Machine-learning estimates for real and hypothetical materials (not first-principles results):

We ran ML-r2SCAN on triclinic KBi(IO3)4 (space group No. 1) (remark: without LO-TO splitting) and found that its highest zone-center phonon is 823 cm⁻¹.
We ran ML-r²SCAN with HSE06 band edges on Al_Hf in orthorhombic SiHfO4 (space group No. 65) (at the allowed chemical potentials that minimize its formation energy) (remark: further charges may be stable) and found that its formation energy with Fermi level in mid gap is 0.2 eV.